Surrogate-model predictions

surrogate HSE06 run on monoclinic hafnium oxide, nearest-neighbor Y_{Hf}–O_{i} pair (remark: shallow levels aren't counted) finished: (+/2+) defect level above the top of the valence band = 0.24 eV
estimated HSE06 run on 4H-silicon carbide, In substituting for Si adjacent to vanadium substituting for Si (remark: shallow levels aren't counted) finished: acceptor ionization energy (-/0) = 1.59 eV
estimated HSE06 run on β-gallium oxide, nearest-neighbor As_{O}–Fe_{Ga} pair (remark: shallow levels aren't counted) finished: acceptor ionization energy (-/0) = 2.86 eV
ML-HSE06 run on HfSiO4 (hafnium silicate) (space group I41/amd, #141), nearest-neighbor C_{O}–K_{i} pair (remark: shallow levels aren't counted) finished: (2+/3+) defect level above the top of the valence band = 2.42 eV